Values estimated by a neural network for real and hypothetical materials (not calculations).

ML-r²SCAN with HSE06 band edges run on MgZn2O3 in #44, substitutional aluminum impurity at the zinc site (remark: further charges may be stable) finished: acceptor level (0/−1) above Ev = 3.71 eV
ML-r²SCAN+rVV10 run on amorphous Al84Bi9La7 oxide (remark: a learned potential made the glass) finished: mass density (ρ) = 4.15 g/cm3
ML-r2SCAN run on Mo in Im-3m, dilute Co solute finished: solution energy relative to the elemental solute = 0.89 eV
ML-r2SCAN run on a-HfO2 covered by Re3Y (remark: a learned potential made the glass; this method failed a lab check) finished: effective work function = 3.44 eV
ML-HSE06 run on Y2Se3 in C2/m, (10-1) surface, from the bulk band edges finished: VBM depth below vacuum = 5.76 eV
ML-r2SCAN run on Ti5CoSb3 in I-43d finished: predicted electronic band gap = 0.00 eV
ML-r2SCAN run on lithium potassium sulphate (KLiSO4) in #9 finished: effective hole mass = 10.2 m0
ML-HSE06 + SOC run on Hg0.375Zn0.5Cd0.125Te/Zn0.5Cd0.5Te on CdTe(001) (remark: this method failed a lab check) finished: valence band offset Ev(Hg0.375Zn0.5Cd0.125Te) − Ev(Zn0.5Cd0.5Te) = 0.19 eV
ML-r²SCAN+rVV10 run on PSe2IBr2 in #64, absolute temperature 300 K finished: lattice thermal conductivity κ_pure of isotopically pure material = 0.45 W/mK
ML-r²SCAN with HSE06's shift run on a-Ge0.37Sb0.27Te0.14Se0.22 (remark: a learned potential made the glass; this method failed a lab check) finished: predicted Eg (Tauc) = 0.40 eV
ML-r²SCAN+rVV10 run on Sc4FePd3Ge4 in #215 finished: predicted electronic band gap = 0.00 eV
ML-r²SCAN+D3 run on a-Ge0.3As0.19S0.51 (remark: a learned potential made the glass) finished: formation energy = -0.16 eV/atom
ML-RPBE run on MgRh2Al2 in P-3m1, (01-11) surface finished: energy of hydrogen adsorption with the revised Perdew–Burke–Ernzerhof (RPBE) functional = -0.29 eV
ML-r²SCAN+rVV10 run on Er2NBr2 in P-3m1 (remark: 4f levels left out) finished: predicted electronic band gap = 0.00 eV
ML-r2SCAN run on Ce3ZnAlS7 in #173, absolute temperature 300 K finished: lattice thermal conductivity κ_pure of isotopically pure material = 1.57 W/mK
ML-r2SCAN run on Zr3Fe8Ge in #160, neutral zirconium vacancy, zirconium-rich environment finished: formation energy E_f = 2.99 eV
ML-r²SCAN+rVV10 run on HgC4N2H4Br2 in #12 finished: predicted electronic band gap = 2.24 eV
ML-r2SCAN run on Co3NiAl4 in #123 finished: shear elastic modulus = 120 GPa
ML-r²SCAN+rVV10 run on Cr(110) deposited on MoN-ended MoN(11−20) (δ-MoN structure) (remark: this method failed a lab check) finished: ideal work of separation = 4.09 J m-2
ML-HSE06 + SOC run on Ga0.875In0.125As/Al0.25Ga0.75As0.375P0.625 interface, strained to GaAs (001) (remark: this method failed a lab check) finished: valence band offset Ev(In0.125Ga0.875As) − Ev(Al0.25Ga0.75As0.375P0.625) = 0.38 eV
ML-HSE06 + SOC run on CdSe0.4375S0.5625/Al0.5625In0.4375As interface, strained to InAs (001) (remark: this method failed a lab check) finished: conduction band offset Ec(In0.4375Al0.5625As) − Ec(CdS0.5625Se0.4375) = 0.45 eV
ML-r2SCAN run on a-HfO2 covered by OsRu, interfacial oxygen 4.5 nm⁻² (remark: a learned potential made the glass) finished: unrelaxed work of separation = 2.15 J m-2
ML-r²SCAN+rVV10 run on Sr2PoAt3(100) surface in #11 finished: VBM depth below vacuum = 5.15 eV
ML-r²SCAN+rVV10 with HSE06 band edges run on I4/mcm Co2B(101) on Pa-3 SrN2O6(111) (remark: this method failed a lab check) finished: ΦBn = 1.15 eV
ML-r²SCAN+rVV10 run on CsK3MgBr6 in #2 finished: predicted electronic band gap = 4.68 eV
ML-r²SCAN+rVV10 run on 1L PbI2 supported on Mo(110) finished: unrelaxed work of separation W_sep = 2.13 J m-2
ML-r²SCAN+rVV10 with HSE06 band edges run on 1L MoSe2 supported on In(101) (remark: this method failed a lab check) finished: ΦBn = 0.41 eV
ML-r2SCAN run on Sc3PtC2(10-10) surface in #194 finished: surface energy σ = 1.44 J m-2
ML-r²SCAN+rVV10 with HSE06 band edges run on Cu2Ga2Te3S in #5, substitutional fluorine impurity at the sulfur site, in the growth environment that most promotes this defect (remark: further charges may be stable) finished: defect formation energy with EF halfway between the VBM and CBM = 1.84 eV
ML-r²SCAN+rVV10 run on BaThI6 in #51 finished: K0 = 21.1 GPa
ML-r²SCAN+U run on chromium antimonate (CrSbO4) in #33, (100) surface finished: VBM depth below vacuum = 6.69 eV
ML-HSE06 + SOC run on Sn0.125Ge0.875/Ge0.21875Si0.78125 interface, strained to AlP0.6875Sb0.3125 (001) (remark: this method failed a lab check) finished: conduction band offset Ec(Si0.78125Ge0.21875) − Ec(Ge0.875Sn0.125) = -0.40 eV